{"formula": "Hf2PtN", "sg": "Cmcm", "case": "(011) surface", "xc": "ML-DFT-r2SCAN", "surface energy [J/m^2]": 1.96}
{"formula": "Er2HfS5", "sg": "Pnma", "case": "Zr on Er's site, in the growth that favours it most", "xc": "ML-r²SCAN with HSE06 band edges", "remark": "further charges may be stable", "formation energy with the Fermi level at midgap [eV]": 0.02}
{"formula": "rhombohedral RuNi6Sc2 intermetallic", "sg": "R-3m, rhombohedral", "xc": "ML-DFT-r2SCAN", "plasma frequency [eV]": 2.84}
{"formula": "Sn(100)/Mo2C(111) interface", "xc": "ML-r²SCAN+rVV10", "remark": "this method failed a lab check", "W_sep [J/m^2]": 2.53}